Estimates for ideal, clean interfaces

{"formula": "orthorhombic Ta5B6(010)/γ-Ni(100)", "xc": "ML-predicted r2SCAN+rVV10", "work of separation [J/m²]": 5.75}